Predictions of a model fitted to DFT for materials that may not exist (not first-principles results):

compound & theory & remark & formation energy per atom [eV per atom] \\
\hline
glassy lanthanum gallium oxide (Ga/(La+Ga) = 0.24) & ML-r²SCAN+rVV10 & a learned potential made the glass & -3.32 \\
amorphous Zn71Fe29 oxide & ML-r²SCAN+rVV10 & a learned potential made the glass & -1.68 \\
glassy Zn$_{0.55}$Sn$_{0.23}$Al$_{0.15}$Ga$_{0.07}$O$_x$ & ML-r²SCAN+rVV10 & a learned potential made the glass & -1.91 \\
glassy Sb$_{0.56}$S$_{0.38}$As$_{0.06}$ & ML-r²SCAN+rVV10 & a learned potential made the glass & -0.06 \\
glassy titanium zirconium oxide (Zr/(Ti+Zr) = 0.13) & ML-r²SCAN+rVV10 & a learned potential made the glass & -3.35 \\
glassy Nb$_{0.8}$Al$_{0.2}$O$_x$ & ML-r²SCAN+rVV10 & a learned potential made the glass & -2.89 \\
amorphous Ta66Ni20La14 & ML-r²SCAN & a learned potential made the glass & 0.12 \\
amorphous Zn60Sb29In6Si5 oxide & ML-r²SCAN+rVV10 & a learned potential made the glass & -1.70 \\
glassy Sb$_{0.8}$Te$_{0.11}$Se$_{0.06}$Ge$_{0.03}$ & ML-r²SCAN+rVV10 & a learned potential made the glass & 0.09 \\
glassy Te$_{0.55}$Ga$_{0.38}$Sr$_{0.07}$ & ML-r²SCAN+rVV10 & a learned potential made the glass & -0.41 \\
melt-quenched amorphous Cu$_{0.47}$Zr$_{0.38}$Al$_{0.15}$ & ML-r²SCAN & a learned potential made the glass & -0.16 \\
amorphous Si86Al14 oxynitride with 21% N & ML-r²SCAN+rVV10 & a learned potential made the glass & -2.51 \\
glassy Si$_{0.63}$B$_{0.21}$Mg$_{0.16}$O$_x$ & ML-r²SCAN+rVV10 & a learned potential made the glass & -2.87 \\
glassy Te$_{0.67}$Nb$_{0.24}$Ti$_{0.09}$O$_x$ & ML-r²SCAN+rVV10 & a learned potential made the glass & -1.74 \\
glassy Sb$_{0.38}$Nb$_{0.31}$S$_{0.31}$ & ML-r²SCAN+rVV10 & a learned potential made the glass & -0.41 \\
glassy Nb$_{0.46}$Zr$_{0.35}$Al$_{0.1}$Hf$_{0.09}$O$_x$ & ML-r²SCAN+rVV10 & a learned potential made the glass & -3.23 \\